Estimates from a network trained on simulations for real and hypothetical materials.

TiHf2O2 (001) [C2/c] was studied in ML-r2SCAN, where its work function equals 3.4 eV.
Within ML-r2SCAN, NpAu8 (301) [I4/mmm] is found to have a work function of 4.6 eV.
Within ML-r2SCAN, Sc2CoSn (111) [Fm-3m] is found to have a work function of 3.6 eV.
Within ML-r2SCAN, Ni2Ti2CuRu (100) [Cmmm] is found to have a work function of 4.5 eV.
Nd2IrC4 (010) [Ibam] was studied in ML-r2SCAN, where its work function equals 2.5 eV.
HfTiGa8 (001) [P4/nmm] was studied in ML-r2SCAN+rVV10, where its work function equals 4.4 eV.
Zr5Ru3 (102) [P4/mmm] was studied in ML-r2SCAN, where its work function equals 4.0 eV.
Within ML-r2SCAN, BaLi6 (041) [Cmmm] is found to have a work function of 2.6 eV.